# Approximate values from a learned model

Calculations on PbSiO₃ (space group Imma) with ML-DFT-HSE06 yield a below-gap reflectance of 0.14.

Calculations on NaLu(SeO₄)₂ (space group P-1) with ML-DFT-HSE06 yield a below-gap reflectance of 0.065.

With ML-r²SCAN and r²SCAN+rVV10, we obtain for ZnV₂O₆ (space group Ccce) a below-gap reflectance of 0.14.

Calculations on Sr₅OSe₄ (space group I4) with ML-r²SCAN and r²SCAN+rVV10 yield a below-gap reflectance of 0.13.

Calculations on ErMg2ScCu2Mo2O16 (space group P21/c) with ML-DFT-HSE06 yield a below-gap reflectance of 0.13.

With ML-DFT-r2SCAN, we obtain for CsAg2BS3 (space group Pnma) a below-gap reflectance of 0.13.

Calculations on Sr₂CuF₆ (space group Cmce) with ML-DFT-HSE06 yield a below-gap reflectance of 0.036.

Calculations on Sr₂Bi₂O₂S₃ (space group C2/m) with ML-DFT-HSE06 yield a below-gap reflectance of 0.20.

With ML-DFT-HSE06, we obtain for Zn2RbLa3Se8 (space group P1) a below-gap reflectance of 0.20.

Calculations on Mn₃Nd₂Sb₃O₁₄ (space group C2/m) with ML-DFT-HSE06 yield a below-gap reflectance of 0.12.

With ML-DFT-HSE06, we obtain for K₆Te₆PtO₁₇ (space group I4/mmm) a below-gap reflectance of 0.10.

With ML-DFT-HSE06, we obtain for Sc₃Ge₂P₂SeS₁₀ (space group C2/c) a below-gap reflectance of 0.18.